| Formula | Space group | System | Method | Site-exchange energy for two neighboring atoms [eV] |
|---|---|---|---|---|
| Nb6Sb7 | R-3m, No. 166 | Sb–Nb antisite pair, charge: 0 | ML-r2SCAN meta-GGA | 3.3 |
| SnMn4O12 | C2 | Sn and Mn on each other's sites, charge: 0 | ML-r2SCAN meta-GGA | 0.5 |